# Machine-learning estimates for materials that may not exist

Q: What does ML-r2SCAN give for Be<sub>8</sub>Zn<sub>8</sub>FeCo<sub>6</sub>Ni<sub>2</sub> in P-6m2?
A: The ε″ (interband, 2 eV) is 18.7.

Q: What does ML-r2SCAN+rVV10 give for Sc4Si3Se in P-31m?
A: The ε″ (interband, 2 eV) is 15.5.

Q: What does ML-r2SCAN give for Ba<sub>5</sub>Zr<sub>5</sub>In<sub>4</sub>Sn<sub>2</sub>Ge<sub>4</sub> in P4/mmm?
A: The ε″ (interband, 2 eV) is 15.8.

Q: What does ML-r2SCAN give for AuGeAg<sub>2</sub> in Pmma?
A: The ε″ (interband, 2 eV) is 16.2.

Task: estimate the ML-r2SCAN result for BaGa2Bi in P4/mmm.
Answer: ε″ (interband, 2 eV) 19.2

Q: What does ML-r2SCAN give for LaAgSn intermetallic in P6<sub>3</sub>/mmc?
A: The ε″ (interband, 2 eV) is 15.1.

Q: What does ML-r2SCAN give for Mg<sub>8</sub>CuPt<sub>2</sub> intermetallic in Immm?
A: The ε″ (interband, 2 eV) is 12.2.

Task: estimate the ML-r2SCAN+rVV10 result for AgNbSiS<sub>4</sub> in P2/m.
Answer: ε″ (interband, 2 eV) 4.22

Task: estimate the ML-r2SCAN result for YHfPt4Zn2 in R-3m.
Answer: ε″ (interband, 2 eV) 15.2

Q: What does ML-r2SCAN give for Au<sub>6</sub>GaBi intermetallic in P4/mmm?
A: The ε″ (interband, 2 eV) is 17.9.

Q: What does ML-r2SCAN give for Ba<sub>6</sub>Ca<sub>12</sub>La<sub>6</sub>Ti<sub>2</sub>Al in P1?
A: The ε″ (interband, 2 eV) is 11.3.

Q: What does ML-r2SCAN give for Mg<sub>4</sub>Ni<sub>2</sub>SbAl in P-6m2?
A: The ε″ (interband, 2 eV) is 19.8.

Task: estimate the ML-r2SCAN result for SrInZn in P-6m2.
Answer: ε″ (interband, 2 eV) 13.6

Task: estimate the ML-r2SCAN result for the lanthanum iridium copper phosphide La<sub>2</sub>Ir<sub>3</sub>CuP<sub>4</sub> in P-4m2.
Answer: ε″ (interband, 2 eV) 9.4

Task: estimate the ML-r2SCAN+rVV10 result for Ba3Mg2Bi2Sb2 in C2/m.
Answer: ε″ (interband, 2 eV) 6.53

Task: estimate the ML-r2SCAN result for Y2Rh3Be5 in Ibam.
Answer: ε″ (interband, 2 eV) 17.8

Task: estimate the ML-r2SCAN result for Nb<sub>2</sub>V<sub>3</sub>W intermetallic in R-3m.
Answer: ε″ (interband, 2 eV) 39.0

Q: What does ML-r2SCAN give for Ti<sub>2</sub>AgSn intermetallic in P4/mmm?
A: The ε″ (interband, 2 eV) is 18.4.

Task: estimate the ML-r2SCAN result for Al4Nb3Pd in P4/mmm.
Answer: ε″ (interband, 2 eV) 21.2

Q: What does ML-r2SCAN give for Mg4NiPd2Ag in P3m1?
A: The ε″ (interband, 2 eV) is 10.3.

Q: What does ML-r2SCAN give for Y<sub>3</sub>Ga intermetallic in Imma?
A: The ε″ (interband, 2 eV) is 18.5.

Q: What does ML-r2SCAN give for AgFeSn intermetallic in P4/nmm?
A: The ε″ (interband, 2 eV) is 19.0.

Q: What does ML-r2SCAN give for Zr<sub>8</sub>Si<sub>7</sub>Te<sub>8</sub>P in P4<sub>2</sub>/mmc?
A: The ε″ (interband, 2 eV) is 13.6.

Q: What does ML-r2SCAN give for TiMo2N4 in C2/m?
A: The ε″ (interband, 2 eV) is 13.8.